Approximate values from a learned model

When amorphous 30.3La<sub>2</sub>O<sub>3</sub>–44.1TiO<sub>2</sub>–17.9SiO<sub>2</sub>–7.6Sc<sub>2</sub>O<sub>3</sub> (mol%) is calculated with ML-DFT (r2SCAN) (remark: a learned potential made the glass), the formation energy is -3.4 eV/atom.
When amorphous As30Cd5Se51Te14 is calculated with ML-r2SCAN+D3 (remark: a learned potential made the glass), the formation energy is 0.0 eV/atom.
When amorphous As<sub>44</sub>Ga<sub>8</sub>Te<sub>37</sub>S<sub>11</sub> is calculated with ML-r2SCAN+D3 (remark: a learned potential made the glass), the formation energy is 0.0 eV/atom.
When amorphous Al55As31Sr14 oxide is calculated with ML-DFT (r2SCAN) (remark: a learned potential made the glass), the formation energy is -2.8 eV/atom.